Estimates for ideal, clean interfaces

surrogate r²SCAN+rVV10 run on P63/mmc Ti2AlC(0001) on R-3m KNdTe2(10-11) (remark: this method failed a lab check: work of separation) finished: ideal work of separation = 1.31 J/m^2
surrogate r²SCAN+rVV10 run on Pb(001) on TiAl-ended Ti3AlC(111) (antiperovskite structure) (remark: this method has passed no lab check, and failed one on pairs that react) finished: ideal work of separation = 1.98 J/m^2
surrogate r²SCAN+rVV10 run on half-Heusler LiZnN(100) with a hexagonal SrPd5(10-10) overlayer (remark: this method failed a lab check: work of separation) finished: ideal work of separation = 2.33 J/m^2
surrogate r²SCAN+rVV10 run on Pnnm PtGe2(110) on Cmm2 V2MoO8(010) (remark: this method failed a lab check: work of separation) finished: ideal work of separation = 1.23 J/m^2
surrogate r²SCAN+rVV10 run on R-3m PtCoO2(0001) on P-3m1 HfSe2(0001) (remark: this method failed a lab check: work of separation) finished: ideal work of separation = 2.18 J/m^2
surrogate r²SCAN+rVV10 run on P63/mmc AuSn(0001) on P-6m2 ZrTe(10-11) finished: ideal work of separation = 2.08 J/m^2
surrogate r²SCAN+rVV10 run on cubic CdF2(111) with a tetragonal Zr2Ni(101) overlayer (remark: this method failed a lab check: work of separation) finished: ideal work of separation = 2.54 J/m^2
surrogate r²SCAN+rVV10 run on trigonal MgBe2N2(10-11) with a cubic GaAs(100) overlayer finished: ideal work of separation = 0.61 J/m^2
surrogate r²SCAN+rVV10 run on cubic LuPd(110) with a hexagonal PdTe(0001) overlayer finished: ideal work of separation = 2.66 J/m^2
surrogate r²SCAN+rVV10 run on Y(0001) on HfO2(100) (polar orthorhombic hafnia structure) (remark: this method failed a lab check: a work of adhesion's change between two substrates) finished: ideal work of separation = 2.3 J/m^2
surrogate r²SCAN+rVV10 run on trigonal SrMg2N2(0001) with an orthorhombic Li2PdO2(011) overlayer finished: ideal work of separation = 0.93 J/m^2
surrogate r²SCAN+rVV10 run on fcc Ni(100) with a hexagonal NbB2(10-11) overlayer finished: ideal work of separation = 4.01 J/m^2